Task: estimate the ML-r2SCAN+rVV10 result for CaZn₂Sb₂(0001) surface in P3̄m1, trigonal.
Answer: surface energy per unit area 0.5 J/m²

Q: What does ML-DD-RSH-CAM give for substitutional N on the Se site (NSe) in Cu₃In₂GaSe₆ in C2, monoclinic (remark: further charges may be stable)?
A: The (0/-) acceptor level above the valence band is 0.5 eV.

Q: What does ML-RPBE give for the (0001) surface of Pt2Au7 in P-31m?
A: The nitrogen adsorption energy calculated with the RPBE functional is 2.6 eV.

Task: estimate the ML-r2SCAN result for Zr₂HfSi₂ in P4/mbm, tetragonal.
Answer: electron-phonon resistivity at 300 K 30 μΩ-cm

Q: What does ML-r2SCAN give for RbUTlBi₃As₂O₁₄ in I4mm, tetragonal (remark: without LO-TO splitting)?
A: The highest optical phonon frequency at Γ is 834 1/cm.

Q: What does ML-HSE06 give for substitutional Mn on the Be site (MnBe) in beryllium sulfide in F4̄3m, cubic (remark: further charges may be stable)?
A: The (+/0) donor level above the valence band is 0.3 eV.

Q: What does ML-r2SCAN give for Zr2N2Se in P-3m1 (remark: without LO-TO splitting)?
A: The highest optical phonon frequency at Γ is 593 1/cm.

Q: What does ML-r2SCAN give for TaSnSb(013) surface in Fddd, orthorhombic?
A: The surface energy per unit area is 1.0 J/m².

Q: What does ML-r2SCAN+rVV10 give for the Gd₃NbO₇(010)/tetragonal BaTiO₃(100) interface (remark: this method failed a lab check)?
A: The separation work is 1.5 J/m².

Task: estimate the ML-r2SCAN on a learned potential's paths result for Na vacancy migration in ordered Na₀.₅Li₀.₅N in Pnma, orthorhombic (ion charge: 2, path: the easiest).
Answer: migration energy barrier 0.5 eV

Task: estimate the ML-r2SCAN+rVV10 result for PbHg₃Se₄ in R3m, rhombohedral.
Answer: formation energy -0.3 eV/atom

Task: estimate the ML-r2SCAN with hybrid band edges result for GaN with an amorphous Pr₀.₉Ti₀.₁O₁.₅₅ overlayer (remark: a learned potential made the glass; this method failed a lab check; 4f levels left out).
Answer: electron tunneling barrier 1.6 eV